Values estimated by a neural network

| Compound | Method | Unrelaxed work of separation [J/m²] |
|---|---|---|
| monolayer PdSe2 on NiTe2 | ML-r2SCAN+rVV10 | 0.32 |
| monolayer ZrS3 on Cu3Au(111) | ML-r2SCAN+rVV10 | 1.08 |